| crystal | symmetry | functional | result |
|---|---|---|---|
| yttrium monotelluride | P6_3/mmc, No. 194 | ML-r²SCAN, quasi-harmonic to first order | mean linear thermal expansion coefficient at room temperature from r2SCAN 12.3 10⁻⁶/K |
| BeZn4S5 | I-4, No. 82 | ML-r²SCAN, quasi-harmonic to first order | mean linear thermal expansion coefficient at room temperature from r2SCAN 7.3 10⁻⁶/K |
| Cu6As4P2O21 | P2_1/m, No. 11 | ML-r²SCAN+rVV10, quasi-harmonic to first order | mean linear thermal expansion coefficient at room temperature from r2SCAN 7.6 10⁻⁶/K |
| ZrY2O5 | Cmcm, No. 63 | ML-r²SCAN, quasi-harmonic to first order | mean linear thermal expansion coefficient at room temperature from r2SCAN 4.3 10⁻⁶/K |
| Nb8Cu2O21 | C2/m, No. 12 | ML-r2SCAN | average linear thermal expansivity at room temperature 5.1 10⁻⁶/K |
| Mg2Al3ZnI3O18 | I-4 | ML-r²SCAN+U | average linear thermal expansivity at room temperature 5.8 10⁻⁶/K |
| TiCr4S8 | R-3m, No. 166 | ML-r²SCAN, quasi-harmonic to first order | mean linear thermal expansion coefficient at room temperature from r2SCAN 12.0 10⁻⁶/K |
| AlSi3 | P-4m2, No. 115 | ML-r2SCAN | average linear thermal expansivity at room temperature 4.8 10⁻⁶/K |
| Sc2PtAg | P4/mmm | ML-r²SCAN, quasi-harmonic to first order | mean linear thermal expansion coefficient at room temperature from r2SCAN 12.9 10⁻⁶/K |
| Zn5Ca | P6/mmm, No. 191 | ML-r2SCAN | average linear thermal expansivity at room temperature 20.6 10⁻⁶/K |
| YLu2N3 | P-3m1, No. 164 | ML-r²SCAN, quasi-harmonic to first order | mean linear thermal expansion coefficient at room temperature from r2SCAN 8.2 10⁻⁶/K |
| Sc7B6O6N | R-3m, No. 166 | ML-r²SCAN, quasi-harmonic to first order | mean linear thermal expansion coefficient at room temperature from r2SCAN 7.5 10⁻⁶/K |
| AuPd2In2Zr2Li | I-4, No. 82 | ML-r²SCAN, quasi-harmonic to first order | mean linear thermal expansion coefficient at room temperature from r2SCAN 11.3 10⁻⁶/K |
| SrAl4O7 | C2/c | ML-r2SCAN | average linear thermal expansivity at room temperature 3.0 10⁻⁶/K |
| calcium zirconium borate | R-3, No. 148 | ML-r²SCAN, quasi-harmonic to first order | mean linear thermal expansion coefficient at room temperature from r2SCAN 5.8 10⁻⁶/K |
| Cr5Sr10S14O7 | C2/m, No. 12 | ML-r²SCAN, quasi-harmonic to first order | mean linear thermal expansion coefficient at room temperature from r2SCAN 14.0 10⁻⁶/K |